Surrogate-model predictions

formula & method & remark & reversible work per unit area to separate the interface into two free surfaces [J/m^2] \\
\hline
Tl(0001) on a CaO(110) (rock salt structure) substrate & ML-estimated r2SCAN+rVV10 & this method failed a lab check: a work of adhesion's change between two substrates & 0.9 \\